Predictions of a model fitted to DFT for real and hypothetical materials (not simulated directly):

Within ML-r2SCAN meta-GGA, orthorhombic ErScSeS2 (Pnma) is found to have a bulk modulus B0 of 78 GPa.
Within ML-r2SCAN meta-GGA, tetragonal Ta18Nb8ZnBi4 (P4mm) is found to have a predicted band gap of 0.00 eV.
Within ML-r2SCAN meta-GGA, Bi in an hcp Co matrix (T = 900 K) is found to have a Gibbs energy of GB segregation of -0.94 eV.
Within ML-r2SCAN meta-GGA, the tin–cadmium selenide (000-1) interface is found to have an interface energy E_int of 0.25 J/m2.
the tetragonal CaCoSi3(100) surface (I4mm) was studied in ML-r2SCAN meta-GGA, where its work function φ equals 3.95 eV.
Within ML-r²SCAN+rVV10 with HSE06 band edges, Rh(111) on KCl(110) (rock salt structure) is found to have an n-type SBH of 2.80 eV.
Within ML-r²SCAN+rVV10 with HSE06 band edges, a Se-on-Ce antisite defect in Ce₂MnSe₄ (Pc, monoclinic) (remark: further charges may be stable) is found to have a donor level (0/1+) above Ev of 0.47 eV.
Within ML-DD-RSH-CAM, Rb(i) in rhombohedral RbTlO2 (R-3m) (remark: further charges may be stable) is found to have a donor level (0/1+) above Ev of 2.92 eV.
the hexagonal YVSn3(11-20) surface (P63/mmc) was studied in ML-r²SCAN+rVV10, where its work function φ equals 4.31 eV.
Within ML-r²SCAN+rVV10 with HSE06 band edges, a Gd3NbO7(010)/silicon(111) heterostructure (remark: 4f levels left out) is found to have a barrier height for holes going from Gd3NbO7 to Si of -2.35 eV.
Within ML-r2SCAN meta-GGA, Ta2B5C2N3 (Cm) is found to have a G of 157 GPa.
a magnesium selenide (100)/Ca2PI(10-14) heterostructure was studied in ML-r²SCAN+rVV10 with HSE06 band edges, where its barrier height for holes going from MgSe to Ca2PI equals -0.72 eV.
Within an ML model of a learned potential, amorphous SiO₂-Ta₂O₅-Sc₂O₃ (14.8 mol% Ta₂O₅ and 14.2 mol% Sc₂O₃, balance SiO₂) is found to have a density of 3.73 g/cc.
Within ML-HSE06+SOC, a Mg0.9375Cd0.0625S/Al0.625Ga0.375As0.3125Sb0.6875 heterostructure on GaAs(001) (remark: this method failed a lab check) is found to have a barrier height for electrons going from Cd0.0625Mg0.9375S to Al0.625Ga0.375As0.3125Sb0.6875 of -0.13 eV.
Within ML-r²SCAN+rVV10 with HSE06 band edges, h-BN monolayer contacted by platinum(111) (remark: this method failed a lab check) is found to have an n-type SBH of 3.94 eV.
Within ML-HSE06 hybrid DFT, the monoclinic CuZn2O3(101) surface (Pm) (from the bulk band edges) is found to have a valence band maximum below the vacuum level of 6.37 eV.
Within ML-r2SCAN meta-GGA, the cubic ThGe(100) surface (Fm-3m) is found to have a work function φ of 3.93 eV.
amorphous Ti75Zr25 oxynitride with 50% N was studied in ML-r2SCAN meta-GGA (remark: a learned potential made the glass), where its total dielectric constant (electronic + ionic) equals 35.1.
Within ML-r2SCAN meta-GGA, monoclinic KLu(NH2)4 (C2/c) is found to have a CBM effective mass of 0.47 m₀.
Within ML-r²SCAN+rVV10, melt-quenched amorphous Ge0.44Zn0.41W0.15O1.74 (remark: a learned potential made the glass) is found to have a Young's modulus of 63 GPa.
Within ML-r2SCAN meta-GGA, the tetragonal UTa2S6Cl6O(103) surface (P4/mmm) is found to have a surface energy of 0.14 J/m2.
Within ML-r2SCAN meta-GGA, triclinic LiAg5Cd4 (P-1) is found to have a bare plasma frequency ωpl of 7.69 eV.
Within ML-r2SCAN meta-GGA, orthorhombic ScCuZn (Amm2) is found to have a bulk modulus B0 of 104 GPa.
Within ML-r²SCAN+rVV10, monoclinic MgPa4I17Cl2F (C2/m) is found to have a hole mass of 30.9 m₀.
a calcium pyrovanadate (001)/praseodymium aluminate (10-11) heterostructure was studied in ML-r²SCAN+rVV10 with HSE06 band edges (remark: 4f levels left out), where its barrier height for holes going from Ca2V2O7 to PrAlO3 equals -0.60 eV.
Within ML-HSE06 hybrid DFT, BaVO2(AsO4) (P21/c) is found to have a predicted band gap of 4.27 eV.
Within ML-r²SCAN+rVV10, melt-quenched amorphous Zr0.15Ag0.09Sb0.19Se0.57 (remark: a learned potential made the glass) is found to have a density of 5.54 g/cc.
Within ML-HSE06 hybrid DFT, CuAl2O4 (C2/m) is found to have an electronic contribution to the dielectric constant of 3.37.
Within ML-r2SCAN meta-GGA, orthorhombic Hf2Ta15Mn3In2N3 (Cmcm) is found to have a bare plasma frequency ωpl of 2.16 eV.
a Ga0.75Al0.25Sb/Al0.5625In0.4375Sb heterostructure on InAs(001) was studied in ML-HSE06+SOC (remark: this method failed a lab check), where its barrier height for holes going from Al0.25Ga0.75Sb to In0.4375Al0.5625Sb equals 0.01 eV.
Within ML-r²SCAN+rVV10, C12H9I2Sb3Sn (Cc) is found to have a hole mass of 2.79 m₀.
melt-quenched amorphous Ta0.67B0.11H0.22 (density 2.137 g/cm³) was studied in ML-r2SCAN meta-GGA (remark: a learned potential made the glass), where its total dielectric constant (electronic + ionic) equals 17.3.